Neural-network predictions (not calculations):

At the ML-r2SCAN level, N solute in Ru at 600 K shows a ΔG_seg (bulk → GB) of -1.14 eV.